Properties predicted by machine learning for possibly hypothetical materials.

## Ag$_2$AuNpO$_6$ in C2/m, monoclinic
ML-DFT-r2SCAN results
electron effective mass: 4.1 electron masses

## Y$_{12}$Bi$_3$PaO$_{28}$ in C2/m, monoclinic
ML-DFT-r2SCAN results
electron effective mass: 0.95 electron masses

## Cs$_7$Ba$_5$Mg$_{28}$Sb$_2$P$_{21}$ in Cm, monoclinic
ML-r²SCAN+rVV10 results
electron effective mass: 0.63 electron masses

## MgAsS$_3$ in R$\bar{3}$, rhombohedral
ML-r²SCAN+rVV10 results
electron effective mass: 0.88 electron masses